Estimates, from a fitted model

Worth remembering: Ge5O6 (P3_221) has an ML-estimated lattice constant a of 9.3 Å.
Worth remembering: GdAg2Al2 (I4/mmm) has an ML-estimated lattice constant a of 5.15 Å.
Worth remembering: CdZnSn (P6_3/mmc) has an ML-estimated lattice constant a of 5.73 Å.
Worth remembering: LiLaSe2 (R-3m) has an ML-estimated lattice constant a of 4.33 Å.